# Neural-network predictions for materials that may not exist

SrCaCu in Cmcm, No. 63 | ML-r2SCAN meta-GGA | estimated VBM–CBM gap 0.0 eV